Q: What is the ML-estimated Poisson's ratio of the Mo-Ta-Mn compound MoTaMn?
A: 0.29.